{"compound": "Au7Si", "space_group": "Fm-3m", "method": "ML-r2SCAN meta-GGA", "plasma frequency [eV]": 5.67}